Crystal & Symmetry & Theory & Remark & Result \\
\hline
LiGaCr4O8 & F-43m & ML-r²SCAN+U, with PBEsol+U's ε∞ & - & static relative permittivity 10 \\
NiSi$_2$(111)/1L MoSi$_2$N$_4$ contact & - & ML-r²SCAN+rVV10 with HSE06 band edges & this method failed a lab check & n-type Schottky barrier height 0.8 eV \\